AgCs3Se2 (R-3c, no. 167)
functional: ML-DD-r2SCANH with spin-orbit coupling
estimated band gap: 3.91 eV

Ca4SiTe2 (I-42d, no. 122)
functional: ML-hybrid DFT (HSE06)
estimated band gap: 1.62 eV